GeBi2Ir3O12 [P2/m] was studied in ML-r²SCAN, where its resistivity at 300 K equals 61 μΩ cm.